Q: What does ML-r2SCAN+rVV10 with HSE06 band edges give for a NaCl(110) [Fm-3m]/V2O5(001) [P2_1/m] heterostructure?
A: The valence offset (film less substrate) is 1.69 eV.

Q: What does ML-r2SCAN+rVV10 with HSE06 band edges give for P-3m1 CaMg2Sb2(0001) on I4/mcm TlInSe2(100)?
A: The valence offset (film less substrate) is 1.30 eV.

Q: What does ML-r2SCAN+rVV10 with HSE06 band edges give for Pm-3m CsCl(110) on I4/mcm TlSe(100)?
A: The valence offset (film less substrate) is -2.06 eV.

Task: estimate the ML-r2SCAN+rVV10 with HSE06 band edges result for a FeSi(100) [P2_13]/Al2O3(100) [C2/m] heterostructure.
Answer: valence offset (film less substrate) 3.43 eV

Q: What does ML-r2SCAN+rVV10 with HSE06 band edges give for a HfSe2(0001) [P-3m1]/GdAlO3(001) [Pnma] heterostructure (remark: 4f levels left out)?
A: The valence offset (film less substrate) is 1.52 eV.

Q: What does ML-r2SCAN+rVV10 with HSE06 band edges give for Pm-3m K3OI(110) on P21/c HfO2(111)?
A: The valence offset (film less substrate) is 4.79 eV.

Task: estimate the ML-r2SCAN+rVV10 with HSE06 band edges result for a LiF(100) [Fm-3m]/InAs(110) [F-43m] heterostructure.
Answer: valence offset (film less substrate) -4.92 eV

Task: estimate the ML-r2SCAN+rVV10 with HSE06 band edges result for a LaScO3(100) [Pnma]/CuGaS2(101) [I-42d] heterostructure.
Answer: valence offset (film less substrate) -2.28 eV

Q: What does ML-r2SCAN+rVV10 with HSE06 band edges give for P63/mmc GaS(0001) on P-3m1 CaCd2Sb2(0001)?
A: The valence offset (film less substrate) is -2.24 eV.

Task: estimate the ML-r2SCAN+rVV10 with HSE06 band edges result for Fm-3m LiI(100) on P43212 ZnP2(001).
Answer: valence offset (film less substrate) -1.23 eV

Task: estimate the ML-r2SCAN+rVV10 with HSE06 band edges result for a CsCl(110) [Pm-3m]/InSe(0001) [R3m] heterostructure.
Answer: valence offset (film less substrate) -1.10 eV

Q: What does ML-r2SCAN+rVV10 with HSE06 band edges give for a NaBr(100) [Fm-3m]/InN(10-10) [P6_3mc] heterostructure?
A: The valence offset (film less substrate) is -1.78 eV.